| crystal | symmetry | case | method | remark | result |
|---|---|---|---|---|---|
| crystalline IrTc on amorphous Al2O3 with 7 O/nm² between them | - | - | ML-r2SCAN | a learned potential made the glass; this method failed a lab check | effective gate work function φ_m,eff 6.08 eV |
| SrGeSe2 | Pmn21 | - | ML-HSE06 | - | estimated band gap E_g 1.61 eV |
| Ag3YS4 | P-43m | - | ML-r2SCAN+rVV10 | - | modulus of rigidity 7.0 GPa |
| CaSc2Ni (112) surface | Pmc21 | - | ML-RPBE | - | ΔE_H (RPBE) -0.87 eV |
| NiSi/6H-SiC(0001) interface | - | - | ML-r2SCAN | - | γ_int 1.95 J/m² |
| BeZnSi2P4 | I-4 | - | ML-r2SCAN | without LO-TO splitting | highest-frequency Γ mode without LO–TO splitting 556 cm⁻¹ |
| Ba6ZrP2 | P-6m2 | - | ML-r2SCAN+rVV10 | - | ΔE_f -0.60 eV per atom |
| Ba2Si3O8 | P21/c | substitutional Hf on the Si site (Hf_Si), at the chemical potential limit most favorable to the defect | ML-r2SCAN with HSE06 band edges | further charges may be stable | E_form (E_F at midgap) 1.58 eV |
| HfTa11C6 | P31m | - | ML-PBEsol | - | ρ(300 K) 26.1 uOhm cm |
| Y5Zn2Al | I4/mcm | - | ML-r2SCAN | - | plasma frequency ω_p 1.93 eV |
| monolayer WSe2 on VS2 | - | - | ML-r2SCAN+rVV10 | - | energy per unit area to separate the interface into unrelaxed slabs 0.35 J/m² |
| non-crystalline Se0.85Ge0.12S0.03 | - | - | ML-r2SCAN+rVV10 | a learned potential made the glass | E_form -0.01 eV per atom |
| non-crystalline Sn0.83Ge0.13Ga0.04O1.98 | - | - | ML-r2SCAN+rVV10 | a learned potential made the glass | E_form -1.72 eV per atom |
| Pt(001)/WO3(001) | - | - | ML-r2SCAN+rVV10 with HSE06 band edges | - | Φ_Bn 0.34 eV |
| Li5CaCdN3 | P3 | - | ML-r2SCAN | - | ΔE_f -0.49 eV per atom |
| ZnSr2SnS4 | Cm | - | ML-r2SCAN+rVV10 | - | compression modulus 44.9 GPa |